Estimates from a network trained on simulations for known or invented materials

ML-DD-RSH-CAM run on Mn(SO3)2 [P2_1/c], Br atom occupying an O lattice site (Br_O) (remark: further charges may be stable) finished: transition level above valence band (+1/0) = 2.79 eV
ML-HSE06 run on In3GaO6 [Ia-3], Li in an interstitial position (Li_i) (remark: further charges may be stable) finished: transition level above valence band (+1/0) = 2.71 eV
ML-DD-RSH-CAM run on BiAs3O6 [P-1], N atom occupying an O lattice site (N_O) (remark: further charges may be stable) finished: transition level above valence band (+1/0) = 1.09 eV
ML-HSE06 run on La2TeO6 [I4_1/acd], native Te interstitial (Te_i) (remark: further charges may be stable) finished: transition level above valence band (+1/0) = 2.91 eV
ML-r²SCAN with HSE06 band edges run on HgBeSe2 [Pna2_1], Al atom occupying a Be lattice site (Al_Be) (remark: further charges may be stable) finished: transition level above valence band (+1/0) = 1.93 eV
ML-r²SCAN+rVV10 with HSE06 band edges run on WO(P2O7) [C2/m], C atom occupying an O lattice site (C_O) (remark: further charges may be stable) finished: transition level above valence band (+1/0) = 2.48 eV
ML-HSE06 run on MgCdSb4 [P21], Sb vacancy (remark: further charges may be stable) finished: transition level above valence band (+1/0) = 0.50 eV
ML-HSE06 run on YMoN3 [P2_1/m], Te atom occupying a N lattice site (Te_N) (remark: further charges may be stable) finished: transition level above valence band (+1/0) = 2.02 eV
ML-r²SCAN+rVV10 with HSE06 band edges run on HgInGaSe2S2 [C2], La atom occupying a Hg lattice site (La_Hg) (remark: further charges may be stable) finished: transition level above valence band (+1/0) = 1.81 eV
ML-r²SCAN with HSE06 band edges run on LuTaO4 [P2/c], native Ta interstitial (Ta_i) (remark: further charges may be stable) finished: transition level above valence band (+1/0) = 4.42 eV
ML-r²SCAN with HSE06 band edges run on La2Ta3O8S2 [Pnnm], N atom occupying an O lattice site (N_O) (remark: further charges may be stable) finished: transition level above valence band (+1/0) = 0.13 eV
ML-r²SCAN with HSE06 band edges run on K2LiAlH6 [R-3m], Mg on Li's site (remark: further charges may be stable) finished: transition level above valence band (+1/0) = 3.56 eV
ML-DD-RSH-CAM run on Ba3InSe4Br [I4/mcm], Fe atom occupying an In lattice site (Fe_In) (remark: further charges may be stable) finished: transition level above valence band (+1/0) = 0.19 eV
ML-r²SCAN with HSE06 band edges run on Al2GaAg3Te6 [Pnma], native Te interstitial (Te_i) (remark: further charges may be stable) finished: transition level above valence band (+1/0) = 0.27 eV
ML-HSE06 run on Ba4SeSO2 [P-1], N atom occupying an O lattice site (N_O) (remark: further charges may be stable) finished: transition level above valence band (+1/0) = 0.97 eV
ML-r²SCAN with HSE06 band edges run on Li4UO5 [I4/m], interstitial H (remark: further charges may be stable) finished: transition level above valence band (+1/0) = 2.64 eV